Within ML-DFT (r2SCAN), rhombohedral SrGeF (R-3m) is found to have an estimated band gap of 0.70 eV.